orthorhombic calcium trisulfide (Aea2), (010) surface plane
functional: ML-r2SCAN+rVV10
γ_surf: 0.42 J/m2

Eu15Zn (P-6m2)
functional: ML-DFT-r2SCAN
bulk modulus B0: 15.8 GPa